Rough figures, taken from calculations and perturbed at random.

Evaluating the migration barrier (within the (0 0 1) plane) for Zn migration by the interstitial mechanism in WSe2 (P63/mmc, bulk 2H, charge 0) with approximate HSE06 hybrid DFT gives 1.65 eV.
The entry for Ge migration by the interstitial mechanism in SiC (F-43m, 3C, charge 0) records the approximate HSE06 hybrid DFT migration barrier (in all three dimensions) as 1.7 eV.
The entry for interstitial Ta (Ta_i) diffusion in wurtzite AlN (P63mc, charge state +2, unpaired electrons: 1) records the approximate r2SCAN meta-GGA migration barrier (within the (0 0 1) plane) as 1.46 eV.
The migration barrier (along [0 0 1]) for interstitial Si (Si_i) diffusion in rutile TiO2 (P42/mnm, charge state +4), according to approximate HSE06 hybrid DFT, is 0.4 eV.
The table lists the approximate HSE06 hybrid DFT migration barrier (in all three dimensions) for the As–vacancy pair moving on the Te sublattice in zinc-blende CdTe (F-43m, charge state +1) as about 1.4 eV.
Approximate HSE06 hybrid DFT puts the migration barrier (in all three dimensions) for interstitial O (O_i) diffusion in zinc-blende GaP (F-43m, charge state 0) at about 2.66 eV.
Modelling interstitial O (O_i) diffusion in ordered zinc-blende SiGe (F-43m, charge state 0) (remark: The final single points moved r2SCAN's barrier by -0.16 eV, so it depends on the k-points, or on which electronic state a run finds) with approximate HSE06 hybrid DFT, one finds that the migration barrier (in all three dimensions) is 2.70 eV.
Entry for the N–vacancy pair moving on the O sublattice in zircon-type HfSiO4 (I41/amd, charge state -1) (remark: At the highest saddle the closed shell isn't the lowest electronic state): approximate HSE06 hybrid DFT migration barrier (along [0 1 0]) = about 3.55 eV.
In approximate HSE06 hybrid DFT, the migration barrier (along [0 0 1]) associated with interstitial Ag (Ag_i) diffusion in zircon-type HfSiO4 (I41/amd, charge state +1) is 0.02 eV.
System: interstitial As (As_i) diffusion in fluorite-type CaF2 (Fm-3m, charge state -1); functional: approximate HSE06 hybrid DFT; migration barrier (within the (1 1 1) plane): 0.01 eV.
Using approximate r2SCAN meta-GGA, we find that the migration barrier (at least along [1 0 1]) for Ti migration by the vacancy mechanism in NiSi2 (Fm-3m, fluorite-type, on Ni's site, paired with a vacancy of Ni) (remark: In r2SCAN the search met a form with two or more host atoms on other elements' sites, 1.3 eV under the path's top; The r2SCAN search in 96 sites also met a path whose top is at only about 2.2 eV) is about 2.73 eV.
Modelling interstitial Pt (Pt_i) diffusion in 4H-SiC (P63mc, charge state 0) with approximate r2SCAN meta-GGA, one finds that the migration barrier (within the (0 0 1) plane) is 0.70 eV.
